Machine-learning estimates, not calculations

{"formula": "hexagonal TiSe (10-10) covered by orthorhombic Ir2Si (100)", "xc": "ML-estimated r²SCAN+rVV10", "work of separation [J/m²]": 3.24}
{"formula": "P42/mnm TaO2(101) on R3m ZrCl2(0001)", "xc": "ML-estimated r²SCAN+rVV10", "remark": "this method failed a lab check: work of separation", "work of separation [J/m²]": 0.4}
{"formula": "P63/mmc Ti(10-11) on P63/mmc Lu(0001)", "xc": "ML-estimated r²SCAN+rVV10", "work of separation [J/m²]": 3.22}
{"formula": "Fm-3m Ag(111) on C2/c Al2Ge2O7(110)", "xc": "ML-estimated r²SCAN+rVV10", "remark": "this method failed a lab check: work of separation", "work of separation [J/m²]": 0.9}
{"formula": "P-421m BaTe3(100) on Cmc21 Cs2S3(110)", "xc": "ML-estimated r²SCAN+rVV10", "work of separation [J/m²]": 0.42}
{"formula": "Fd-3m SrPd2(100) on P63/mmc Os(0001)", "xc": "ML-estimated r²SCAN+rVV10", "work of separation [J/m²]": 3.02}
{"formula": "rhombohedral RbTbSe2 (10-14) covered by monoclinic Pt3Si (110)", "xc": "ML-estimated r²SCAN+rVV10", "remark": "this method failed a lab check: work of separation", "work of separation [J/m²]": 1.07}
{"formula": "trigonal Ag2F (01-11) covered by tetragonal Sn (110)", "xc": "ML-estimated r²SCAN+rVV10", "work of separation [J/m²]": 1.33}
{"formula": "rhombohedral RbLuSe2 (10-14) covered by hexagonal Zr (10-10)", "xc": "ML-estimated r²SCAN+rVV10", "remark": "this method failed a lab check: work of separation", "work of separation [J/m²]": 1.15}
{"formula": "hexagonal SrAgP (10-10) covered by cubic Rh (110)", "xc": "ML-estimated r²SCAN+rVV10", "remark": "this method failed a lab check: work of separation", "work of separation [J/m²]": 2.23}
{"formula": "hexagonal C (0001) covered by cubic Au (100)", "xc": "ML-estimated r²SCAN+rVV10", "work of separation [J/m²]": 0.49}
{"formula": "Ba (110)/Sc-terminated aluminium diboride-structured ScB2 (0001) interface", "xc": "ML-estimated r²SCAN+rVV10", "remark": "this method has passed no lab check, and failed one on pairs that react", "work of separation [J/m²]": 1.39}